These calculated values have been blurred a little, so none is exact

{"compound": "diamond", "system": "Ru_int carrying total charge 0, unpaired electrons: 2", "method": "approximate HSE06", "remark": "If the spin changes on the way, to 0 unpaired electrons, the barrier in r2SCAN could be as low as 4.01 eV; If the spin changes on the way, to 0 unpaired electrons, the barrier in HSE06 could be as low as 3.85 eV", "migration barrier (in all three dimensions) [eV]": 4.25}
{"compound": "monoclinic ZrO2", "system": "Cl_O with a neighbouring V_O, q = +1", "method": "approximate r2SCAN", "remark": "At the highest saddle the closed shell isn't the lowest electronic state", "migration barrier (within the (1 0 0) plane) [eV]": 2.66}
{"compound": "zinc-blende AlAs", "system": "Zr_Al–V_Al complex in charge state -2", "method": "approximate r2SCAN", "migration enthalpy (in all three dimensions) [eV]": 1.75}
{"compound": "BN", "space_group": "F-43m", "system": "mobile interstitial Zr with charge +4, zinc-blende", "method": "approximate r2SCAN", "remark": "In r2SCAN a form with the displaced host atom further from the guest, or the host further rearranged, lies up to 0.6 eV below the lowest compact form", "migration barrier (in all three dimensions) [eV]": 3.9}
{"compound": "ZnO", "space_group": "P63mc", "system": "interstitial phosphorus diffusion, wurtzite, charge +5", "method": "approximate r2SCAN", "remark": "r2SCAN's barrier changed by +0.45 eV from the smaller supercell to the larger, so it may not be converged in the cell's size; In r2SCAN another form that isn't compact lies up to 0.2 eV below the one that the barrier counts from", "rate-limiting migration barrier (in all three dimensions) [eV]": 2.81}
{"compound": "GaSb", "space_group": "F-43m", "system": "interstitial hydrogen diffusion, zinc-blende, charge +1", "method": "approximate HSE06", "diffusion barrier (in all three dimensions) [eV]": 0.56}
{"compound": "ZnSe", "system": "0 state of Ti_Zn bound to a nearest-neighbour Zn vacancy, zinc-blende", "method": "approximate r2SCAN", "energy barrier for diffusion (excluding formation) (in all three dimensions) [eV]": 1.25}
{"compound": "SnO2", "space_group": "P42/mnm", "system": "Ta(i), q = +3, rutile", "method": "approximate HSE06", "remark": "At the lowest form or the saddle a carrier is only weakly bound, and spreads over much of the supercell", "energy barrier for diffusion (excluding formation) (within the (0 0 1) plane) [eV]": 2.13}